Estimated by a model fitted to DFT

compound & symmetry & system & theory & result \\
\hline
zincblende aluminium arsenide & - & S$_{\mathrm{As}}$–F$_{\mathrm{As}}$ center & surrogate hybrid DFT (HSE06) & complex binding energy (E$_F$ at the VBM, energy released on pairing) -0.42 eV \\
monoclinic hafnium dioxide & P2$_1$/c & Na$_{\mathrm{i}}$–Si$_{\mathrm{Hf}}$ center & ML-predicted hybrid DFT (HSE06) & complex binding energy (Si$_{\mathrm{Hf}}$′′ + Na$_{\mathrm{i}}^{•}$ -> (Si$_{\mathrm{Hf}}$–Na$_{\mathrm{i}}$)′, energy released on pairing) 1.35 eV \\